Estimated by a model fitted to DFT

monoclinic HfO2 [P21/c], Ag occupying one Hf site in the first coordination shell of O occupying one Hf site by ML-predicted HSE06 (remark: shallow levels aren't counted) → 0/-1 level, VBM-referenced 1.45 eV